Machine-learning estimates, not calculations

Compound	Method	Remark	Work of separation [J/m²]
RhTe(10-11) covered by NbAs(101)	estimated r2SCAN+rVV10	-	2.3
Fm-3m CoSi2(110) on Pm-3m YZn(110)	estimated r2SCAN+rVV10	-	3
Pa-3 MgTe2(100) on Fm-3m SrSe(100)	estimated r2SCAN+rVV10	-	0.3
Bi2O2Se(103) covered by HfGe2(021)	estimated r2SCAN+rVV10	this method failed a lab check: work of separation	1.2
ZnAs(100) covered by Cu6Sn5(001)	estimated r2SCAN+rVV10	this method failed a lab check: work of separation	1.2
Ti3AlN(111) covered by PtIn2(111)	estimated r2SCAN+rVV10	-	2.3
ZrSi2(001) covered by TiRu(111)	estimated r2SCAN+rVV10	-	4.1
Ba5Nb4O15(0001) covered by MgB7(001)	estimated r2SCAN+rVV10	-	1.3
Al(001) deposited on β-YF3-structured YF3(111)	estimated r2SCAN+rVV10	this method failed a lab check: a work of adhesion's change between two substrates	0.4
MoP(10-11) covered by Cu3Al(001)	estimated r2SCAN+rVV10	-	3.6
Fm-3m VH2(111) on R-3c LaAlO3(0001)	estimated r2SCAN+rVV10	this method failed a lab check: work of separation	0.8
I41md TaAs(001) on P41212 SiO2(001)	estimated r2SCAN+rVV10	this method failed a lab check: work of separation	1.4